{"formula": "Sn2BiScSe2", "sg": "P-4m2", "xc": "ML-r2SCAN+rVV10", "shear modulus [GPa]": 22.9}